# Properties predicted by machine learning for possibly hypothetical materials (not first-principles results)

## thallium in rhodium at 400 K
ML-r2SCAN results
Gibbs free energy of grain boundary segregation: -0.84 eV

## iridium in palladium at 550 K
ML-r2SCAN results
Gibbs free energy of grain boundary segregation: -0.14 eV

## tin in silver at 750 K
ML-r2SCAN results
Gibbs free energy of grain boundary segregation: -0.13 eV

## hydrogen in titanium at 550 K
ML-r2SCAN results
Gibbs free energy of grain boundary segregation: 0.01 eV

## sodium in aluminum at 900 K
ML-r2SCAN results
Gibbs free energy of grain boundary segregation: -0.76 eV

## nitrogen in nickel at 600 K
ML-r2SCAN results
Gibbs free energy of grain boundary segregation: -0.85 eV

## zirconium in molybdenum at 600 K
ML-r2SCAN results
Gibbs free energy of grain boundary segregation: -0.62 eV

## hydrogen in copper at 700 K
ML-r2SCAN results
Gibbs free energy of grain boundary segregation: -0.20 eV